Rough figures, taken from calculations and perturbed at random

When a nearest-neighbor pair of a V_N vacancy and Ge substituting for Ga in wurtzite GaN (P63mc) is calculated with approximate HSE06, the binding energy (positive if they attract) (Ge_Ga(+1) + v_N(+1) → Ge_Ga–v_N(+2)) is -0.52 eV. We ran approximate HSE06 on the 1NN complex of a single N atom replacing O with a single Li interstitial in α-quartz SiO2 and found that its binding energy (positive if they attract) (N_O(-1) + Li_i(+1) → N_O–Li_i(0)) is 1.55 eV. We ran approximate HSE06 on N at a site normally held by O paired with substitutional Al on the Si site at nearest-neighbour distance in zircon-type ZrSiO4 and found that its complex binding energy with E_F at the host's own trapped electron's level is -0.95 eV. We ran approximate HSE06 on titanium on the zirconium site in monoclinic ZrO2 (remark: the host may rearrange around Ti_Zr(+2)) and found that its transition level below conduction band (+2/+1) is 5.14 eV.